README: all listed values are machine-learned estimates of what the stated method would give and should not be cited as calculations or measurements. Some random noise has been added.

The predicted relaxed separation work for Fe(110) in contact with NiGe(011) (MnP structure) across an interface containing 4.7 atoms of Cl per square nanometre (remark: this method has passed no lab check, and failed one on pairs that react), using ML-predicted r2SCAN+rVV10, is about 1.0 J/m².
With exchange and correlation described by ML-predicted r2SCAN, the dopant segregation energy (best interface site relative to the semiconductor interior, negative if the interface is preferred) for vanadium at an interstitial site where La meets Si(111) (remark: an idealized interface) is -0.7 eV.
Our ML-predicted HSE06 estimate of the binding energy for a complex of O occupying one Ge site and substitutional O at nearest-neighbour separation in germanium (remark: all defects neutral) is 1.8 eV.
Estimated neutral binding energy (referenced to the two isolated neutral defects, positive if pairing is favoured) for the nearest-neighbour configuration of Se on the Si sublattice and one Cr atom in place of a host Ge atom in SiGe (ML-predicted HSE06): 2.29 eV.
For the Co(0001)/rutile-type TiO2(101) boundary decorated with O at 5.3 atoms per nm² (remark: not checked against measurements), we find the ML-predicted r2SCAN work of separation to be 0.7 J/m2.
According to ML-predicted r2SCAN, the minimum segregation energy (interface minus semiconductor interior, at the most favourable site) for Te at a site normally held by Si sitting between the HfGe film and the Si(110) surface (remark: an idealized interface) equals -2.7 eV.
Note that the ML-predicted r2SCAN dopant segregation energy (positive if the dopant prefers the semiconductor interior to every interface site) for LaSi2 on Ge(001) with a substitutional C atom at the interface (remark: an idealized interface) is -1.5 eV.
ML-predicted HSE06 neutral-pair binding energy for the first-neighbour pair formed by Bi substituting for Si and the N_i defect in SiGe, ordered as zinc blende (the real alloy is random): 0.68 eV.
Modelling Pt(111) on delafossite-type PtCoO2(01-12) with 0.13 ML of Si where the two meet (remark: not checked against measurements) with ML-predicted r2SCAN, one finds that the work of separation (relaxed, with the impurity staying on whichever surface gives the lower energy) is 1.7 J/m².
Result for a defect pair in SiGe with Pt at an interstitial site next to the Zr_Ge substitutional defect (remark: all defects neutral), ML-predicted HSE06 level, defect-pair binding energy: 3.05 eV.
The predicted relaxed separation energy per unit area for the Nb(110)-on-B-ended CuAl2-type Ta2B(001) interface carrying Zr at a dose of 6.0e14 cm^-2 (remark: this method has passed no lab check, and failed one on pairs that react), using ML-predicted r2SCAN+rVV10, is 2.6 J/m².
The entry for ZnS with an interstitial Cr atom sitting right next to the Al-on-Zn substitution (remark: all defects neutral) records the ML-predicted HSE06 defect-defect binding energy as 0.9 eV.
Note that the ML-predicted r2SCAN interface segregation energy (lowest-energy interface site minus semiconductor bulk site) for Te substituting for Ge sitting between the Mo3Si (A15) film and the Ge(111) surface (remark: an idealized interface) is about -2.3 eV.
Applied to Ta(110) bonded to baddeleyite-type HfO2(001) with an amount of O equivalent to 0.18 ML in between (remark: this method failed a lab check: a work of adhesion's change between two substrates), ML-predicted r2SCAN+rVV10 gives the interfacial work of separation (both surfaces relaxed, impurity retained by the one that binds it more strongly) as 2.42 J/m2.
In ML-predicted r2SCAN+rVV10, the impurity-modified work of separation associated with Ir(111) on wurtzite-type ZnO(10-10) with N at a dose of 8.0e14 cm^-2 between them (remark: this method failed a lab check: a work of adhesion's change between two substrates) is 1.03 J/m².
